Output of a DFT surrogate (not calculations)

crystal, space group, theory, high-frequency dielectric constant (HSE06)
ScMg2SbO6, "R-3, #148", "ML-HSE06, on the structure from r2SCAN", 3.45